These calculated values have been blurred a little, so none is exact.

Using approximate r²SCAN+rVV10 with HSE06 band edges, we find that the band offset VBM(SnS) − VBM(SrFI) for SrFI on SnS (remark: this method failed a lab check: barrier for holes) is about 2.0 eV.
[approximate PBE0] The charge-state transition level (0/2-) referenced to the VBM for the Y_{Hf}-Al_{Hf} associate in polar orthorhombic HfO2 (Pca21) is 2.1 eV.
Approximate HSE predicts the metastable charge-state transition level (2-/3-) under the CBM for the W_{Hf}-La_{Hf} associate in HfZrO4 (Pc, alloy in an ordered configuration) to be 0.6 eV.
Note that the approximate PBE0 charge-state transition level (2+/0) referenced to the VBM for V_{O} in zircon (ZrSiO4) is 3.64 eV.
For diffusion of niobium-site vanadium via niobium vacancies in Nb, the approximate r²SCAN monovacancy formation energy is 2.92 eV.
Evaluating the impurity-vacancy binding energy (positive for attraction) for diffusion of gold-site rhenium via gold vacancies in Au with approximate r²SCAN gives 0.1 eV.
Checked the approximate HSE binding energy (energy released on pairing) for F_{O}⁺ + Si_{Y}⁻ -> (F_{O}–Si_{Y})⁰ for the Si_{Y}-F_{O} associate in cubic Y2O3 and got about 1.01 eV.
Using approximate r²SCAN, we find that the grain boundary segregation energy for the lowest-energy site for Mn in the Mo matrix (T = 800 K) is about -0.4 eV.
For the electron SBH shift of the Sb_Si point defect in layer 1 of Si0.5Ge0.5/a-Ti0.50(Si,Ge)0.50 interface sample 21 (site 1, coordination environment: 1 Ti, 3 Ge, 1 Si), approximate r²SCAN (VASP, relaxed, spin orbit: False) yields about 0.0 eV.
Q: What is the approximate r²SCAN+rVV10 with HSE06 band edges band offset VBM(NbO2) − VBM(SrZnO2) for NbO2(100) [I41/a] on top of SrZnO2(001) [Pnma]? A: about 1.41 eV.
Q: What is the approximate r²SCAN ΔE_seg (bulk Ge → interface) for the GaAs/Ge(110) heterojunction with Cu incorporated interstitially at the interface (areal density 1.46 × 10¹⁴ cm⁻²) (remark: another sort of site lies lower)? A: 0.0 eV.
The approximate r²SCAN with HSE06 band edges data give the Schottky barrier Φ_p for a-Al2O3 covered by largely disordered Cu3Ba, with 4.5 interfacial O atoms per nm² (remark: a learned potential made the glass; doubtful) as about 4.74 eV.
